A fitted model's guesses for materials that may not exist (not calculations):

[ML-r2SCAN+rVV10] melt-quenched amorphous Ti₀.₆₉Ta₀.₂₇B₀.₀₄O₀.₆₈₉N₀.₉₅₁ (remark: a learned potential made the glass): formation energy relative to the pure elements = -2.16 eV per atom